Calculated results with some random noise added

With approximate HSE, we obtain for Sn on Si's site next to a vacancy of Si in α-quartz SiO2 [P3221] (remark: Sn_Si–v_Si(-2) can rearrange into a lower defect; Sn_Si–v_Si(-2) may not be converged; Sn_Si–v_Si can rearrange into a lower defect; the host may rearrange around v_Si(-2)) a binding energy ((Sn_Si–V_Si)^{2-} from Sn_Si^{0} + V_Si^{2-}, energy released on pairing) of 2.23 eV.
With approximate HSE, we obtain for silicon-site aluminum next to silicon-site germanium in 4H-SiC a binding energy ((Al_Si–Ge_Si)^{0} from Al_Si^{0} + Ge_Si^{0}, energy released on pairing) of -0.23 eV.
With approximate HSE, we obtain for N on O's site next to Sc on Hf's site in monoclinic HfO2 [P21/c] (remark: the host may rearrange around N_O(+3)) a binding energy ((N_O–Sc_Hf)^{2+} from N_O^{3+} + Sc_Hf^{-}, energy released on pairing) of 1.68 eV.